# Neural-network predictions for possibly hypothetical materials (not simulated directly)

At the ML-DFT (r2SCAN) level, the (0001) surface of Ru₃ZnAl₂ intermetallic (space group #194) shows a surface energy γ of 2.0 J m-2.
At the ML-DFT (r2SCAN) level, the (100) surface of Pd₂HgAl intermetallic (space group #123) shows a surface energy γ of 1.2 J m-2.
At the ML-DFT (r2SCAN) level, the (011) surface of Na₃LiTa₆Se₈ (sodium lithium tantalum selenide) (space group #2) shows a surface energy γ of 0.5 J m-2.
At the ML-DFT (r2SCAN) level, the (100) surface of In₇Ga₂₄VFe₃₂ intermetallic (space group #215) shows a surface energy γ of 1.3 J m-2.
According to ML-DFT (r2SCAN), the (011̄3) surface of Ti₂CSb₂ (space group #164) has a surface energy γ of 0.5 J m-2.
At the ML-r2SCAN+rVV10 level, the (10-17) surface of Sc9Ge4S8 (space group R-3m) shows a surface energy γ of 0.9 J m-2.
According to ML-DFT (r2SCAN), the (0001) surface of Sc₃Si₆SnP₄Ir₄ (space group #166) has a surface energy γ of 0.8 J m-2.
According to ML-DFT (r2SCAN), the (130) surface of MgGeIn₂ (space group #63) has a surface energy γ of 0.4 J m-2.